Machine-learning estimates, not calculations

1. hexagonal AlB₂(0001)/cubic LuMg(110) stack: ML-predicted r²SCAN+rVV10 separation work 3.92 J/m^2
2. tetragonal Ti₂N(110)/hexagonal Hf₅Ge₃(10-10) stack: ML-predicted r²SCAN+rVV10 separation work 3.59 J/m^2
3. 1T-PtTe₂(0001)/orthorhombic ZrSi(001) stack: ML-predicted r²SCAN+rVV10 separation work 1.29 J/m^2
4. trigonal Sc₂C(0001)/tetragonal TiAl(101) stack: ML-predicted r²SCAN+rVV10 separation work 3.05 J/m^2
5. Hf(0001) on a Si-ended La₂SiO₅(010) substrate: ML-predicted r²SCAN+rVV10 (remark: this method failed a lab check: a work of adhesion's change between two substrates) ideal work of separation (W_sep) 1.66 J/m^2
6. orthorhombic PtSi(101)/monoclinic TiO(001) stack: ML-predicted r²SCAN+rVV10 separation work 2.37 J/m^2
7. Fm-3m Al(111) on Fd-3m YPt2(110): ML-predicted r²SCAN+rVV10 separation work 3.29 J/m^2
8. cubic Cu₃TaSe₄(100)/cubic CaS(100) stack: ML-predicted r²SCAN+rVV10 separation work 0.82 J/m^2
9. P4/mmm FePt(001) on P6/mmm VB2(10-11): ML-predicted r²SCAN+rVV10 separation work 5.01 J/m^2
10. kagome CoSn(10-10)/rhombohedral RbTmO₂(10-11) stack: ML-predicted r²SCAN+rVV10 (remark: this method failed a lab check: work of separation) separation work 0.83 J/m^2
11. hexagonal Ni₃N(0001)/orthorhombic BiTi₈O₇(010) stack: ML-predicted r²SCAN+rVV10 separation work 3.04 J/m^2
12. bcc Li(100)/cubic LaPd₃(100) stack: ML-predicted r²SCAN+rVV10 separation work 2.71 J/m^2
13. hexagonal Hf₅Si₃(0001)/cubic Mg₂Ge(111) stack: ML-predicted r²SCAN+rVV10 (remark: this method failed a lab check: work of separation) separation work 2.61 J/m^2
14. tetragonal V₅Si₃(101)/cubic ScB₁₂(111) stack: ML-predicted r²SCAN+rVV10 separation work 5.14 J/m^2
15. cubic Pd₃Sn(100)/orthorhombic V₃B₄(110) stack: ML-predicted r²SCAN+rVV10 separation work 3.71 J/m^2
16. C15 NdPt₂(110)/rhombohedral Ni₃S₂(10-11) stack: ML-predicted r²SCAN+rVV10 separation work 2.07 J/m^2